Learned estimates of DFT results for possibly hypothetical materials (not calculations).

ML-r2SCAN run on MgRu in contact with a-HfO2 (remark: a learned potential made the glass) finished: work of separation W_sep without relaxation = 2.18 J/m2
ML-r2SCAN run on crystalline IrAgC2 on amorphous Al2O3 with 4.5 O/nm² between them (remark: a learned potential made the glass) finished: work of separation W_sep without relaxation = 2.20 J/m2